{"compound": "Ni2In on ZnS (110)", "method": "ML-r²SCAN", "interface energy [J/m²]": 0.52}
{"compound": "ZnSe (110) [F-43m] with a LaCu2 (0001) [P6/mmm] overlayer", "method": "ML-r²SCAN+rVV10 with HSE06 band edges", "remark": "this method failed a lab check", "electron barrier [eV]": 0.61}
{"compound": "Mg3Al2Ga4AgIr", "space_group": "#160", "method": "ML-r²SCAN", "plasma frequency [eV]": 5.53}
{"compound": "Ba2RaFe2WO11", "space_group": "#6", "method": "ML-r²SCAN+U", "bulk modulus [GPa]": 87}